Machine-learning estimates, not calculations

| crystal | space group | system | method | remark | ε(-2/-4) above the valence band maximum [eV] |
|---|---|---|---|---|---|
| monoclinic ZrO2 | P21/c | Li_Zr substitutional defect as a nearest neighbour of La at a site normally held by Zr | surrogate HSE06 | shallow levels aren't counted | 2.2 |